Approximate values: calculated results with some random noise added.

Based on approximate DFT-r2SCAN, the lowest energy found relative to the nearest pair (charge -2, 5.44 Å apart) for Ag on Cd's site next to As on Te's site in zinc-blende CdTe (F-43m) is estimated at about -0.03 eV.
Result for Sn on Hf's site next to Zr on Hf's site in monoclinic HfO2 (P21/c), approximate DFT-r2SCAN level, lowest energy found relative to the nearest pair (charge 0, 4.54 Å apart): -0.21 eV.
For the lowest energy found relative to the nearest pair (charge +1, 3.74 Å apart) for the titanium–fluorine complex (Ti$_{Hf}$–F$_{O}$) in ordered Hf$_{0.5}$Zr$_{0.5}$O$_{2}$ (Pc, monoclinic, alloy with ordered site occupancy), the approximate DFT-r2SCAN value is about -0.15 eV.
Going by approximate DFT-r2SCAN, the lowest energy found relative to the nearest pair (charge +1, 3.15 Å apart) for the titanium–phosphorus complex (Ti$_{Si}$–P$_{C}$) in 4H-silicon carbide should be about 0.2 eV.
This section concerns the nitrogen–fluorine complex (N$_{O}$–F$_{O}$) in zircon-type hafnium silicate, whose lowest energy found relative to the nearest pair (charge 0, 4.14 Å apart) in approximate DFT-r2SCAN is 0.72 eV.
In the case of Ca on Hf's site next to F on O's site in monoclinic HfO2 (P21/c), the lowest energy found relative to the nearest pair (charge -1, 4.87 Å apart) from approximate DFT-r2SCAN is 0.65 eV.
Approximate DFT-r2SCAN predicts the lowest energy found relative to the nearest pair (charge 0, 3.85 Å apart) for the zinc–titanium complex (Zn$_{Al}$–Ti$_{Al}$) in α-alumina (R-3c, rhombohedral) to be 0.49 eV.
